Estimated by a model fitted to DFT

zinc-blende GaAs [F-43m], Cu on Ga's site next to Ti on Ga's site | ML-HSE06 hybrid DFT (remark: shallow levels aren't counted) | acceptor level (0/-) above Ev 0.22 eV
anatase (TiO₂), C-Nb pair (C(O)–Nb(Ti)) | ML-HSE06 hybrid DFT | Eb (neutral pair from neutral constituents, positive = bound) 0.74 eV
baddeleyite (ZrO₂), K-Sc pair (K(Zr)–Sc(Zr)) | ML-estimated HSE06 hybrid DFT (remark: shallow levels aren't counted) | double acceptor level (-/2-) above Ev 1.29 eV
4H-SiC, Na-Pd pair (Na(C)–Pd(C)) | ML-HSE06 hybrid DFT | Eb (Na(C)⁰ + Pd(C)⁰ -> (Na(C)–Pd(C))⁰, positive = bound) 2.11 eV
monoclinic HfO₂, As-N pair (As(O)–N(O)) | estimated HSE06 hybrid DFT | Eb (As(O)⁻ + N(O)⁻ -> (As(O)–N(O))²⁻, positive = bound) -0.14 eV
zinc-blende ZnTe, Crᵢ migration, charge state +1 | ML-predicted HSE06 hybrid DFT | migration barrier 0.37 eV
bixbyite In₂O₃, diffusion of In-site W via In vacancies, charge state 0 | estimated r2SCAN meta-GGA | migration barrier 3.3 eV
wurtzite AlN, vacancy-Na pair (V(Al)–Naᵢ) | ML-estimated HSE06 hybrid DFT | Eb (V(Al)⁰ + Naᵢ⁺ -> (V(Al)–Naᵢ)⁺, positive = bound) 1.36 eV
α-quartz GeO₂ [P3₁21, no. 152], Cu-Mg pair (Cu(Ge)–Mg(Ge)) | estimated HSE06 hybrid DFT (remark: shallow levels aren't counted) | triple acceptor level (2-/3-) above Ev 4.08 eV
β-Ga₂O₃ [C2/m, no. 12], Ba-Cl pair (Ba(Ga)–Cl(O)) | ML-predicted HSE06 hybrid DFT (remark: shallow levels aren't counted) | double donor level (2+/+) above Ev 0.72 eV
wurtzite GaN, Si-Na pair (Si(Ga)–Naᵢ) | ML-predicted HSE06 hybrid DFT | Eb (Si(Ga)⁺ + Naᵢ⁺ -> (Si(Ga)–Naᵢ)²⁺, positive = bound) -0.49 eV
θ-Al₂O₃, diffusion of Al-site W via Al vacancies, charge state -2 | ML-r2SCAN meta-GGA | migration barrier 3.04 eV